Estimates for ideal, clean interfaces

[estimated r2SCAN+rVV10] Fm-3m KF(100) on top of P6_322 BaAl2O4(0001): W_sep = 1.1 J/m^2
[estimated r2SCAN+rVV10] P4_2/mnm MnF2(100) on top of Fm-3m K2SnCl6(100): W_sep = 0.3 J/m^2
[estimated r2SCAN+rVV10] I4/mmm TiAl3(101) on top of Pnma Co2Si(001): W_sep = 4.6 J/m^2
[estimated r2SCAN+rVV10] Cmcm BaZnOS(010) on R-3m RbLuSe2(10-14): W_sep = 0.5 J/m^2
[estimated r2SCAN+rVV10] Cmcm CaTi2O4(021) on top of P4_2/mnm IrO2(100): W_sep = 4.7 J/m^2
[estimated r2SCAN+rVV10] R-3 Mo3Te4(10-11) on I4/mcm Mo5Si3(110): W_sep = 2.1 J/m^2
[estimated r2SCAN+rVV10] P4/mmm BaNb7O9(001) on top of P2_1/m HfTe3(001): W_sep = 1 J/m^2
[estimated r2SCAN+rVV10] Pbcn W2C(101) on top of P-3m1 Ge2Sb2Te5(0001) (remark: this method failed a lab check: work of separation): W_sep = 2.3 J/m^2
[estimated r2SCAN+rVV10] Fd-3m Bi2Ru2O7(110) on top of Pm-3m ZrRu(110): W_sep = 4.1 J/m^2
[estimated r2SCAN+rVV10] Pnnm PtGe2(110) on top of Pm-3m BaSnO3(110) (remark: this method failed a lab check: work of separation): W_sep = 1.6 J/m^2
[estimated r2SCAN+rVV10] Pnnm InS(100) on top of P4/nmm SmSF(001): W_sep = 0.4 J/m^2
[estimated r2SCAN+rVV10] P63/mmc WSe2(0001) on I4/mmm KAgO(101): W_sep = 0.2 J/m^2
[estimated r2SCAN+rVV10] Cmcm CrB(021) on top of C2/m In2Ge2O7(110) (remark: this method failed a lab check: work of separation): W_sep = 3 J/m^2
[estimated r2SCAN+rVV10] Fd-3m LaNi2(110) on top of C2/m Nb2Se(001): W_sep = 2 J/m^2
[estimated r2SCAN+rVV10] P-3m1 CaZn2As2(0001) on Fm-3m PbS(111): W_sep = 0.6 J/m^2
[estimated r2SCAN+rVV10] Fm-3m LaTe(100) on P63mc BeO(10-10) (remark: this method failed a lab check: work of separation): W_sep = 0.9 J/m^2